Surrogate-model predictions

formula & method & remark & work of separation [J/m²] \\
\hline
Y(0001) on TaC(110) (rock salt structure) & ML-estimated r²SCAN+rVV10 & this method has passed no lab check, and failed one on pairs that react & 4.7 \\
P4/mmm FePt(001) deposited on P-3m1 PdTe$_{2}$(0001) & ML-estimated r²SCAN+rVV10 & - & 2.3 \\
P6$_{3}$/mmc Pt$_{2}$B(10-10) deposited on Pm-3m YAg(111) & ML-estimated r²SCAN+rVV10 & - & 3.4 \\
Fm-3m Li$_{2}$Se(111) deposited on Fm-3m GeTe(111) & ML-estimated r²SCAN+rVV10 & - & 0.5 \\
Sc(0001) deposited on Ca-terminated orthorhombic perovskite-type CaSnO$_{3}$(010) & ML-estimated r²SCAN+rVV10 & this method failed a lab check: a work of adhesion's change between two substrates & 1.9 \\
Pm-3m TiRu(100) deposited on Fm-3m InTe(111) & ML-estimated r²SCAN+rVV10 & - & 2.6 \\
Pbam Ru5Si3(010) on Pm-3m LaCd(100) & ML-estimated r²SCAN+rVV10 & - & 3.9 \\
I4/mmm Sr$_{3}$Ti$_{2}$O$_{7}$(001) deposited on P6$_{3}$/mmc WS$_{2}$(0001) & ML-estimated r²SCAN+rVV10 & - & 0.4 \\
Fm-3m Au(100) deposited on P2$_{1}$/c As$_{2}$S$_{3}$(010) & ML-estimated r²SCAN+rVV10 & this method failed a lab check: work of separation & 0.6 \\
P6$_{3}$/mmc Re(10-11) deposited on Pm-3m LaPb$_{3}$(110) & ML-estimated r²SCAN+rVV10 & - & 2.5 \\
Pm-3m BaSnO3(100) on F-43m GaAs(100) & ML-estimated r²SCAN+rVV10 & - & 1.4 \\
Cmcm Sr$_{3}$Sn$_{2}$O$_{7}$(100) deposited on P4$_{2}$/ncm AuBr(001) & ML-estimated r²SCAN+rVV10 & - & 0.3 \\
P6$_{3}$/mmc Be(10-10) deposited on Fm-3m La(111) & ML-estimated r²SCAN+rVV10 & - & 3 \\
P6$_{3}$/mmc Ti(0001) deposited on Pnma GeSe(001) & ML-estimated r²SCAN+rVV10 & this method failed a lab check: work of separation & 3.1 \\
Cmcm YGe$_{3}$(001) deposited on Im-3m Na(110) & ML-estimated r²SCAN+rVV10 & - & 1.1 \\
Pm-3m LaZn(111) on P42/mnm MgF2(101) & ML-estimated r²SCAN+rVV10 & this method failed a lab check: work of separation & 0.8 \\
Fm-3m Rh$_{2}$P(110) deposited on I-4 Ni$_{3}$P(110) & ML-estimated r²SCAN+rVV10 & - & 2.7 \\
P4132 Ta3Al2C(100) on Pnna GeAsSe(001) & ML-estimated r²SCAN+rVV10 & this method failed a lab check: work of separation & 1.8 \\
Pbcn V$_{2}$C(010) deposited on P4$_{2}$/nmc Nb$_{4}$O$_{5}$(100) & ML-estimated r²SCAN+rVV10 & - & 4.6 \\
Fe(110) on Al-ended Ta2AlC(0001) (211 MAX structure) & ML-estimated r²SCAN+rVV10 & this method has passed no lab check, and failed one on pairs that react & 3.7 \\
Pm-3m TbHg(100) on I4/mcm Ta5Si3(211) & ML-estimated r²SCAN+rVV10 & - & 3.3 \\
Pnnm FeP$_{2}$(001) deposited on F-43m BN(110) & ML-estimated r²SCAN+rVV10 & - & 1.2 \\
Cmcm VB(010) on P4/nmm ZrSiSe(001) & ML-estimated r²SCAN+rVV10 & - & 2 \\
La(111) deposited on wolframite-type ZnWO$_{4}$(010) & ML-estimated r²SCAN+rVV10 & this method failed a lab check: a work of adhesion's change between two substrates & 1.8 \\
P4/mmm MnPt(001) deposited on P6$_{3}$/mmc Nb$_{4}$AlC$_{3}$(0001) & ML-estimated r²SCAN+rVV10 & - & 4.4 \\
Sr(111) deposited on FeB-type TiSi(110) & ML-estimated r²SCAN+rVV10 & this method has passed no lab check, and failed one on pairs that react & 1.7 \\
Im-3m Ta(110) on Fd-3m YPt2(110) & ML-estimated r²SCAN+rVV10 & - & 4.2 \\
Fm-3m VN(100) deposited on Fm-3m MgO(100) & ML-estimated r²SCAN+rVV10 & this method failed a lab check: work of separation & 2.3 \\
P4/mbm Nb$_{3}$Si$_{2}$(110) deposited on F-43m BeSe(100) & ML-estimated r²SCAN+rVV10 & this method failed a lab check: work of separation & 1.8 \\
Pm-3m HfRu(111) on P-3m1 TiS2(0001) & ML-estimated r²SCAN+rVV10 & this method failed a lab check: work of separation & 2.6 \\
Pnma Cr$_{3}$C$_{2}$(100) deposited on Pm-3m HfIr$_{3}$(100) & ML-estimated r²SCAN+rVV10 & - & 5.9 \\
Cmcm CaTi$_{2}$O$_{4}$(001) deposited on Pna2$_{1}$ ZnCl$_{2}$(010) & ML-estimated r²SCAN+rVV10 & this method failed a lab check: work of separation & 1.4 \\